Machine-learning estimates, not calculations

formula  method  remark  ideal work of separation [J/m^2]
delafossite PtCoO<sub>2</sub>(0001) deposited on trigonal Co<sub>2</sub>AlSi<sub>2</sub>(01-11)  ML-r²SCAN+rVV10  -  5.3
Fe2P-type Pd<sub>2</sub>Si(10-10) deposited on monoclinic ScNbO<sub>4</sub>(110)  ML-r²SCAN+rVV10  this method failed a lab check: work of separation  0.9
I-42d AgGaS2(101) on R-3m CuGaO2(01-12)  ML-r²SCAN+rVV10  -  1
body-centered cubic W(110) deposited on orthorhombic BaPd(010)  ML-r²SCAN+rVV10  -  1.9
orthorhombic Zr<sub>3</sub>AlN(021) deposited on body-centered cubic Na(100)  ML-r²SCAN+rVV10  -  1.1
Li(110) on Zr-ended SrZrO3(010) (orthorhombic perovskite structure)  ML-r²SCAN+rVV10  this method failed a lab check: a work of adhesion's change between two substrates  1.1
α-V<sub>3</sub>S(100) deposited on orthorhombic Pd<sub>2</sub>B(010)  ML-r²SCAN+rVV10  -  3
P63/mcm Y5Si3(10-10) on I4/mmm Mn2Au(001)  ML-r²SCAN+rVV10  -  2.8
cubic PdCu<sub>3</sub>(100) deposited on cubic RuGe(100)  ML-r²SCAN+rVV10  this method failed a lab check: work of separation  3
monoclinic CoGe(100) deposited on monoclinic CuAl(11-2)  ML-r²SCAN+rVV10  -  3.1
Im-3m W(110) on F-43m GaAs(110)  ML-r²SCAN+rVV10  this method failed a lab check: work of separation  2.8
hexagonal Pt<sub>2</sub>Ge(10-10) deposited on monoclinic Sr<sub>2</sub>Ru<sub>3</sub>O<sub>10</sub>(100)  ML-r²SCAN+rVV10  -  1.4
Fm-3m Co(110) on P6/mmm LaGa2(10-11)  ML-r²SCAN+rVV10  -  2.9
monoclinic TaTe<sub>2</sub>(20-1) deposited on cubic CoSi(111)  ML-r²SCAN+rVV10  -  1.9
Mo(110)/CoSi<sub>2</sub>(110) stack  ML-r²SCAN+rVV10  this method has passed no lab check, and failed one on pairs that react  4.4
rhombohedral SbI<sub>3</sub>(01-12) deposited on cubic PbS(111)  ML-r²SCAN+rVV10  -  0.3
orthorhombic SrSn(010) deposited on trigonal Ni<sub>2</sub>In<sub>3</sub>(0001)  ML-r²SCAN+rVV10  -  1.1
tetragonal Nb<sub>3</sub>B<sub>2</sub>(110) deposited on B1 HoN(100)  ML-r²SCAN+rVV10  this method failed a lab check: work of separation  2.8
NiAl(110)/Pd<sub>2</sub>Si(10−11) stack  ML-r²SCAN+rVV10  this method has passed no lab check, and failed one on pairs that react  2.9
tetragonal ZrSiSe(001) deposited on orthorhombic ZrPtGe(100)  ML-r²SCAN+rVV10  -  1.9
cubic LaNi<sub>2</sub>(110) deposited on tetragonal TiAl(101)  ML-r²SCAN+rVV10  -  3.1
cubic KCl(100) deposited on tetragonal BiOI(001)  ML-r²SCAN+rVV10  -  0.2
R-3m CuGaO2(01-12) on P-4m2 InGaP2(100) [zincblende (110)]  ML-r²SCAN+rVV10  -  0.6
anti-ThCr2Si2-type La<sub>2</sub>BiO<sub>2</sub>(101) deposited on hexagonal LaGa<sub>2</sub>(10-12)  ML-r²SCAN+rVV10  -  1.6